Surrogate-model predictions

formula  space group  system  functional  remark  result
zinc-blende BN  -  fluorine substituting for nitrogen next to an oxygen atom occupying a nitrogen site  ML-HSE06  shallow levels aren't counted  +2/+1 level relative to the VBM 2.73 eV
m-HfO2  -  S atom occupying an O site paired with a Co interstitial  surrogate HSE06  shallow levels aren't counted  ε(+8/+7) referenced to the valence band edge 0.49 eV
c-In2O3  -  C on the O sublattice adjacent to an extra Co atom between lattice sites  ML-HSE06  -  charge-conserving binding energy for C_O(+2) + Co_i(+1) → C_O–Co_i(+3) -0.13 eV
zinc-blende GaAs  -  Li_Ga substitutional defect and the N_As substitutional defect on neighbouring sites  surrogate HSE06  shallow levels aren't counted  -1/-2 charge-state transition energy above the VBM 0.29 eV
bulk 2H-WSe2  -  Sr substituting for W immediately neighbouring F at a site normally held by Se  ML-predicted HSE06  shallow levels aren't counted  transition level above valence band (-1/-2) 0.95 eV
SiGe, ordered as zinc blende (the real alloy is random)  -  nearest-neighbor pair of a C_i interstitial and Be in place of one Ge atom  ML-predicted HSE06  -  binding energy at E_F = the valence band's top 1.95 eV
monoclinic ZrO2  P21/c  nearest-neighbor pair of an extra, interstitial N atom and a Li_Zr substitution  ML-predicted HSE06  -  pair binding energy (Li_Zr(0) + N_i(+2) → Li_Zr–N_i(+2)) 2.79 eV
TaN  -  Cl_N-V_N pair, WC-type  ML-r2SCAN  -  migration barrier 4.55 eV
wurtzite AlN  -  nearest-neighbour configuration of a single Fe atom replacing Al and a single Ti atom replacing Al  ML-estimated HSE06  -  binding energy at E_F = the conduction band's bottom -0.17 eV
HfZrO4  Pc  complex of a single Ga atom replacing Zr and Cd substituting for Hf at nearest-neighbour separation, an ordered alloy  ML-HSE06  shallow levels aren't counted  transition level above valence band (-1/-2) 1.42 eV
α-GaN  -  nearest-neighbor pair of tantalum in place of one gallium atom and boron replacing a gallium atom  ML-HSE06  shallow levels aren't counted  position of the +1/0 level above the VBM 2.91 eV
ZnSe  F-43m  Zr substituting Zn and migrating via a Zn vacancy, q = 0, zinc-blende  surrogate r2SCAN  -  long-range migration barrier 1.59 eV
litharge-type SnO  -  Nb at a site normally held by Sn immediately neighbouring the Ga-on-Sn substitution  ML-estimated HSE06  -  binding energy for E_F pinned at mid-gap 0.3 eV
β-Ga2O3  -  vacancy on the O site beside Y substituting for Ga  ML-HSE06  shallow levels aren't counted  +2/0 thermodynamic level (from VBM) 2.87 eV
MgO  Fm-3m  Sr on Mg's site next to a vacancy of O  ML-HSE06  shallow levels aren't counted  transition level above valence band (+2/+1) 2.66 eV
Pt  Fm-3m  helium migration by the interstitial mechanism, fcc  surrogate r2SCAN  -  long-range migration barrier 0.5 eV
diamond-cubic Ge  Fd-3m  Bi_Ge-V_Ge pair  ML-HSE06  -  Fermi-level-dependent binding energy at the valence band's top 1.16 eV
SiC  P63mc  substitutional Sn on the C sublattice diffusing with a C vacancy in the +1 charge state, 4H  ML-estimated HSE06  -  diffusion barrier 6.62 eV
InGaZnO4  P2/m  Nb at a site normally held by Ga adjacent to a single Ga vacancy, an ordered alloy  surrogate HSE06  -  binding energy of the complex formed via Nb_Ga(+2) + v_Ga(-2) → Nb_Ga–v_Ga(0) 2.29 eV
hafnon, HfSiO4  -  Mg in place of one Hf atom beside substitutional La on the Hf sublattice  ML-estimated HSE06  -  binding energy of the neutral pair 0.84 eV
ZnTe  F-43m  S hopping via vacancies, zinc-blende, on Te's site, paired with a vacancy of Te, charge +2  ML-predicted r2SCAN  -  diffusion barrier 1.41 eV
α-quartz SiO2  -  Sn-on-Si substitution directly beside Y at a site normally held by Si  surrogate HSE06  shallow levels aren't counted  -1/-2 thermodynamic level (from VBM) 7.13 eV
tetragonal SrTiO3  -  La-on-Sr substitution next to Nb occupying one Ti site  ML-estimated HSE06  -  binding energy of the neutral pair -0.16 eV
rhombohedral LaAlO3  -  1NN complex of the Al monovacancy with Nb on the Al sublattice  surrogate HSE06  -  fixed-charge binding energy (q = +3) 0.11 eV
W  -  P_W + V_W complex, bcc  surrogate r2SCAN  -  activation energy for migration 1.96 eV
zinc-blende ZnS  -  complex of Sr replacing a Zn atom and an O atom at an interstitial site  surrogate HSE06  -  charge-neutral pair binding energy 0.42 eV
CdTe  -  interstitial Mo atom, q = +4, zinc-blende  ML-estimated r2SCAN  -  activation energy for migration 1.35 eV
Al2O3  R-3c  Mn migration by the interstitial mechanism, corundum, charge +2  estimated HSE06  -  activation energy for migration 3.45 eV
anatase (TiO2)  -  interstitial F as a nearest neighbour of the Fe_Ti substitutional defect  ML-HSE06  shallow levels aren't counted  +1/0 ionization level above the VBM 1.09 eV
hexagonal La2O3  -  Cu interstitial paired with a H atom at an interstitial site  ML-predicted HSE06  -  equilibrium binding energy at the conduction band's bottom 0.15 eV
YF3  -  Ga atom at an interstitial site in charge state +3, orthorhombic  surrogate r2SCAN  -  migration barrier 1.63 eV
wurtzite ZnO  -  Nb on the Zn sublattice adjacent to Mg on the Zn sublattice  estimated HSE06  shallow levels aren't counted  ε(+3/+2) referenced to the valence band edge 1.51 eV